ML-r2SCAN gives La₆RhPt₂Ag (R3) a bulk resistivity times mean free path along the axis where the product is largest of 41.4 ×10⁻¹⁶ Ω m².
ML-r2SCAN gives Ca₇Sc₁₁Al₇PdRu (Cmm2) a bulk resistivity times mean free path along the axis where the product is largest of 71 ×10⁻¹⁶ Ω m².
ML-r2SCAN predicts that CaY₃Mn₄Si₄ (P4mm) has a bulk resistivity times mean free path along the axis where the product is largest of 112 ×10⁻¹⁶ Ω m².
ML-r2SCAN gives Y₁₆Al₉Si₄As₃ (P4₂mc) a bulk resistivity times mean free path along the axis where the product is largest of 86 ×10⁻¹⁶ Ω m².
ML-r2SCAN gives BaMgGaSb₃Pd₄ (R-3m) a bulk resistivity times mean free path along the axis where the product is largest of 62 ×10⁻¹⁶ Ω m².
ML-r2SCAN gives Ca₇YMg₈Ga₈ (I4mm) a bulk resistivity times mean free path along the axis where the product is largest of 45.3 ×10⁻¹⁶ Ω m².
ML-r2SCAN predicts that TaNbTc2Te5Pt (Cm) has a bulk resistivity times mean free path along the axis where the product is largest of 130 ×10⁻¹⁶ Ω m².
ML-r2SCAN predicts that Zn₈Ag (I4/mmm) has a bulk resistivity times mean free path along the axis where the product is largest of 8.1 ×10⁻¹⁶ Ω m².
ML-r2SCAN predicts that Sc₂MnNiAu (P-3m1) has a bulk resistivity times mean free path along the axis where the product is largest of 23.0 ×10⁻¹⁶ Ω m².
ML-r2SCAN predicts that MgIrZn₃ (Imma) has a bulk resistivity times mean free path along the axis where the product is largest of 21.7 ×10⁻¹⁶ Ω m².
ML-r2SCAN predicts that MnIrAl₂ (I4/mmm) has a bulk resistivity times mean free path along the axis where the product is largest of 24.9 ×10⁻¹⁶ Ω m².
ML-r2SCAN gives Sn6PdIn5 (C2/m) a bulk resistivity times mean free path along the axis where the product is largest of 17.0 ×10⁻¹⁶ Ω m².
ML-r2SCAN gives TiCuPt₂ (I4/mmm) a bulk resistivity times mean free path along the axis where the product is largest of 18.9 ×10⁻¹⁶ Ω m².
ML-r2SCAN+rVV10 predicts that Pt₂ZrSe₄ (P-3m1) has a bulk resistivity times mean free path along the axis where the product is largest of 69 ×10⁻¹⁶ Ω m².
ML-r2SCAN predicts that Pd₃PtAu₄ (P4/mmm) has a bulk resistivity times mean free path along the axis where the product is largest of 11.6 ×10⁻¹⁶ Ω m².
ML-r2SCAN gives Y₂Ag₄Ge₅ (Immm) a bulk resistivity times mean free path along the axis where the product is largest of 43.9 ×10⁻¹⁶ Ω m².
ML-r2SCAN predicts that ZrTi₃Al (P-1) has a bulk resistivity times mean free path along the axis where the product is largest of 36.3 ×10⁻¹⁶ Ω m².
ML-r2SCAN predicts that Na₃Ta₈AlCo₃Ru₉ (Pm) has a bulk resistivity times mean free path along the axis where the product is largest of 123 ×10⁻¹⁶ Ω m².
ML-r2SCAN gives CaSc₅Pd₆ (P4/mmm) a bulk resistivity times mean free path along the axis where the product is largest of 12.0 ×10⁻¹⁶ Ω m².
ML-r2SCAN gives HfIr₅Sc₄ (P-62m) a bulk resistivity times mean free path along the axis where the product is largest of 44.0 ×10⁻¹⁶ Ω m².
ML-r2SCAN gives Ac₅Si₆Ni₂ (P-31c) a bulk resistivity times mean free path along the axis where the product is largest of 55 ×10⁻¹⁶ Ω m².
ML-r2SCAN gives Sr2Ca3InPt2Au2 (I-4m2) a bulk resistivity times mean free path along the axis where the product is largest of 28.9 ×10⁻¹⁶ Ω m².
ML-r2SCAN gives Nb₂Sn₂C (P6₃/mmc) a bulk resistivity times mean free path along the axis where the product is largest of 62 ×10⁻¹⁶ Ω m².
ML-r2SCAN predicts that Pt₂Fe₃ (C2/m) has a bulk resistivity times mean free path along the axis where the product is largest of 13.6 ×10⁻¹⁶ Ω m².